According to ML-r2SCAN meta-GGA, RhSnGa2 in P4/mmm has an electron-phonon resistivity at 300 K of 24.8 μΩ cm.
At the ML-r2SCAN meta-GGA level, LaMoSbO6 in Pnnm shows an estimated band gap of 2.82 eV.
According to ML-r2SCAN+U, SrCo(CO3)2 in P-1 has a K0 of 92 GPa.
At the ML-r2SCAN+U level, TlInUCl6 in P-31c shows a mh* of 3.3 m_0.
According to ML-r2SCAN meta-GGA, HoNi2B2Ga in I4/mmm has a shear modulus μ of 90 GPa.
At the ML-r2SCAN meta-GGA level, amorphous Si66Y21Sr13 oxynitride with 30% N (remark: a learned potential made the glass) shows a formation energy of -2.56 eV atom⁻¹.
According to ML-r2SCAN meta-GGA, Cr-doped Cu at 900 K has a segregation free energy at grain boundaries (ΔF_seg) of -0.30 eV.
According to ML-r2SCAN and HSE06, LiAgTcF6 in P-31c has an ε(0) of 5.71.
At the ML-HSE06 on a learned potential's paths level, Ba migration by the vacancy mechanism in Ba2Mn2SSe2F2 in I4/mmm (charge: 2, path: the easiest) shows a migration energy barrier of 1.56 eV.
According to ML-r2SCAN+U+rVV10, the (100) surface of BeCa2O3 in P4/nmm has an IP of 4.45 eV.
At the ML-r2SCAN meta-GGA level, Ba and W on each other's sites in Ba7W4O19 in C2/m (charge: 0) shows a formation energy of a pair of neighbouring anti-site defects of 5.96 eV.
At the ML-r2SCAN meta-GGA level, the (103) surface of Sm2WMn2FeGe4 in P-4m2 shows a specific surface energy of 1.28 J m⁻².